Values estimated by a neural network for real and hypothetical materials (not calculations).

Ca2F2Te [P-3m1] | ML-r²SCAN | shear modulus 32.6 GPa
Cr12Cs4Fr2O39 [P21/c] | ML-r²SCAN | shear modulus 7.5 GPa
Bi2Te3 [P42/mnm], at 300 K | ML-r2SCAN+rVV10 | isotopically pure lattice thermal conductivity 1.20 W/(m K)
(201) BaPd2S3 surface [P41212] | ML-r2SCAN+rVV10 | ionization potential 4.64 eV
P14SnZn [Pnma], S at the P position | ML-HSE (remark: further charges may be stable) | transition level above valence band (0/-1) 1.57 eV
Si/SiGe (Ge fraction 0.84375) heterojunction on Ge(001) | ML-HSE06+SOC (remark: this method failed a lab check) | electron barrier from the first layer into the second 0.78 eV
SrZrO3(001) (Pnma) on an Al2O3(0001) (R-3c) substrate | ML-r2SCAN+rVV10 with HSE06 band edges | valence offset (film less substrate) 0.51 eV
SrCuScS3 [Cmcm], (100) surface | ML-r2SCAN+D4 | ionization potential 4.43 eV
MoSi2 on Ge(111) | ML-r2SCAN with HSE06 band edges (remark: this method failed a lab check) | electron barrier 0.70 eV
VNi3(001) (I4/mmm) deposited on Li3As(10-11) (P63/mmc) | ML-r2SCAN+rVV10 with HSE06 band edges (remark: this method failed a lab check) | electron barrier -0.16 eV
(01-12) Te4Zn3 surface [R-3] | ML-r²SCAN | surface energy 0.21 J/m²
Sn3Se5 [P-6m2] | ML-r2SCAN+rVV10 | energy of formation -0.37 eV per atom
amorphous B21.4Si15.5O63.1 | ML-r2SCAN+rVV10 (remark: a learned potential made the glass) | formation energy -2.72 eV/atom
interface between Y2C and CdS(0001) | ML-r²SCAN | interface energy -3.34 J/m²
CaZrO3/AgNbO3 heterojunction on KTa0.75Sb0.25O3(001) | an ML model of a dielectric-dependent hybrid+SOC (remark: this method failed a lab check) | electron barrier from the first layer into the second -2.67 eV
CrMgO6Y2 [P-1] | ML-HSE | electronic permittivity 4.47
Rh(001) on Ta2C(01−11) (anti-CdI2 structure) | ML-r2SCAN+rVV10 (remark: this method failed a lab check) | work of separation 5.19 J/m²
Mg3RhSn2 [P2/m] | ML-r²SCAN | bulk modulus 64 GPa
amorphous Ga61Sn24In11Al4 oxide | ML-r2SCAN+rVV10 (remark: a learned potential made the glass) | formation energy -1.95 eV/atom
TlAu3In4 [P4/mmm], neutral Au vacancy, Au-rich | ML-r²SCAN | defect formation energy 0.57 eV
Mg2MnO2(BO3) [Pbam] | ML-r2SCAN+U | predicted band gap 1.54 eV
Ti2IrGa2 [I4/mmm] | ML-r²SCAN | energy of formation -0.61 eV per atom
ZrW2(110) (Fd-3m) deposited on BiVO4(110) (C2/c) | ML-r2SCAN+rVV10 with HSE06 band edges (remark: this method failed a lab check) | electron barrier 0.28 eV
Y(10-10)/MoS2 monolayer | ML-r2SCAN+rVV10 | unrelaxed work of separation 2.28 J/m²